Machine-learning estimates for possibly hypothetical materials.

We ran ML-r²SCAN shifted to the HSE06 gap with spin–orbit coupling on NaLiCa2Cl6 (Cm) and found that its real part of the refractive index for E ∥ c at 589 nm is 1.66.
When Ba14Fe2Te8O13 (#2) is calculated with ML-r²SCAN+rVV10 shifted to the HSE06 gap, the real part of the refractive index for E ∥ c at 589 nm is 2.52.
When Sr5Ca6Mg5Be4Si10O40 (#2) is calculated with ML-r²SCAN shifted to the HSE06 gap, the real part of the refractive index for E ∥ c at 589 nm is 1.71.
We ran ML-r²SCAN shifted to the HSE06 gap with spin–orbit coupling on In3GaTeSe8 (#4) and found that its real part of the refractive index for E ∥ c at 589 nm is 3.35.
We ran ML-r²SCAN shifted to the HSE06 gap on Lu14MoO24 (#87) and found that its real part of the refractive index for E ∥ c at 589 nm is 2.10.
When MgZn2MnTe4 (Pmm2) is calculated with ML-r²SCAN+rVV10 shifted to the HSE06 gap, the real part of the refractive index for E ∥ c at 589 nm is 2.78.
When Na2BaPbSb2 (Pmc21) is calculated with ML-r²SCAN+rVV10 shifted to the HSE06 gap, the real part of the refractive index for E ∥ c at 589 nm is 4.04.
We ran ML-r²SCAN shifted to the HSE06 gap on Sr2N2Se (#164) and found that its real part of the refractive index for E ∥ c at 589 nm is 2.69.
When ordered Zr0.5Hf0.5O2 (#119) is calculated with ML-r²SCAN shifted to the HSE06 gap, the real part of the refractive index for E ∥ c at 589 nm is 1.98.
We ran ML-r²SCAN+rVV10 shifted to the HSE06 gap on NaCl (#63) and found that its real part of the refractive index for E ∥ c at 589 nm is 1.60.
When NaLiMo(PO4)F (#62) is calculated with ML-r²SCAN+U shifted to the HSE06 gap, the real part of the refractive index for E ∥ c at 589 nm is 1.84.
When SrTl2S2 (R-3m) is calculated with ML-r²SCAN shifted to the HSE06 gap with spin–orbit coupling, the real part of the refractive index for E ∥ c at 589 nm is 3.10.
When KCrCl4 (#12) is calculated with ML-r²SCAN+U+rVV10 shifted to the HSE06 gap, the real part of the refractive index for E ∥ c at 589 nm is 1.82.
When Ca(OH)I (#62) is calculated with ML-r²SCAN shifted to the HSE06 gap, the real part of the refractive index for E ∥ c at 589 nm is 1.89.
We ran ML-r²SCAN shifted to the HSE06 gap on Ca2Ta2CdSn2WO14 (#2) and found that its real part of the refractive index for E ∥ c at 589 nm is 2.26.
We ran ML-r²SCAN shifted to the HSE06 gap on AlIO5 (C2/c) and found that its real part of the refractive index for E ∥ c at 589 nm is 1.89.
We ran ML-r²SCAN shifted to the HSE06 gap on Ba3P14 (#14) and found that its real part of the refractive index for E ∥ c at 589 nm is 3.08.
We ran ML-r²SCAN+rVV10 shifted to the HSE06 gap on Ba2InAlSe5 (#36) and found that its real part of the refractive index for E ∥ c at 589 nm is 2.70.
When Bi12Sb4BrCl3O16F12 (P-3) is calculated with ML-r²SCAN shifted to the HSE06 gap, the real part of the refractive index for E ∥ c at 589 nm is 2.21.
When ordered Cd0.5Mg0.5Se (#31) is calculated with ML-r²SCAN shifted to the HSE06 gap, the real part of the refractive index for E ∥ c at 589 nm is 2.43.
We ran ML-r²SCAN shifted to the HSE06 gap on BAmTeO6 (#163) and found that its real part of the refractive index for E ∥ c at 589 nm is 1.91.
When NaPuMoTe4(SeTe4) (#82) is calculated with ML-r²SCAN shifted to the HSE06 gap, the real part of the refractive index for E ∥ c at 589 nm is 3.61.
When Cs2TeS2 (#36) is calculated with ML-r²SCAN+rVV10 shifted to the HSE06 gap, the real part of the refractive index for E ∥ c at 589 nm is 2.59.
When NaCdAu3(CN)6 (P21/c) is calculated with ML-r²SCAN shifted to the HSE06 gap, the real part of the refractive index for E ∥ c at 589 nm is 1.99.
When LaSm2TlO6 (#194) is calculated with ML-r²SCAN shifted to the HSE06 gap, the real part of the refractive index for E ∥ c at 589 nm is 2.09.
When NiBTlO6 (#163) is calculated with ML-r²SCAN+U shifted to the HSE06 gap, the real part of the refractive index for E ∥ c at 589 nm is 2.89.
We ran ML-r²SCAN+rVV10 shifted to the HSE06 gap on ThNCl (#166) and found that its real part of the refractive index for E ∥ c at 589 nm is 2.21.
When CsBiTe2 (#166) is calculated with ML-r²SCAN shifted to the HSE06 gap with spin–orbit coupling, the real part of the refractive index for E ∥ c at 589 nm is 3.72.
When Ca4H6ICl (#164) is calculated with ML-r²SCAN shifted to the HSE06 gap, the real part of the refractive index for E ∥ c at 589 nm is 2.08.
When Sr2H3Cl (#164) is calculated with ML-r²SCAN shifted to the HSE06 gap, the real part of the refractive index for E ∥ c at 589 nm is 1.93.
We ran ML-r²SCAN shifted to the HSE06 gap on ordered Ba0.5Sr0.5CuO2 (#38) and found that its real part of the refractive index for E ∥ c at 589 nm is 2.06.
When (SF3)(BF4) (#62) is calculated with ML-r²SCAN+rVV10 shifted to the HSE06 gap, the real part of the refractive index for E ∥ c at 589 nm is 1.45.